Cd7Pb2Bi2 in P-4m2 was studied in ML-hybrid DFT (HSE06), where its predicted band gap with spin-orbit coupling equals 0.0 eV.
Within ML-DFT (r2SCAN), SrAuIn4 in Im-3m is found to have a lowest plasmon of 11 eV.
the LaRu2–aluminum nitride (000-1) interface was studied in ML-r2SCAN with HSE06 band edges (remark: this method failed a lab check), where its hole barrier equals 2.8 eV.
Within ML-r2SCAN with HSE06 band edges, the niobium diboride–cadmium sulfide (000-1) interface (remark: this method failed a lab check) is found to have a hole barrier of 1.9 eV.
tetragonal Li7O2I3 in #139 was studied in ML-DFT (r2SCAN), where its r2SCAN gap without the coupling equals 4.9 eV.
Within ML-r2SCAN+rVV10, monoclinic La4IrPTe2 in #10 is found to have a resistivity times mean free path along best axis of 23 ×10⁻¹⁶ Ω m².
NbGa6SiMo2 in P21/m was studied in ML-DFT (r2SCAN), where its elastic constant (C11) equals 262 GPa.
Within ML-DFT (r2SCAN), monoclinic LiTl2In3F12 in #15 (300 K) is found to have a four phonon percent of heat carrying phonons scattering of 21.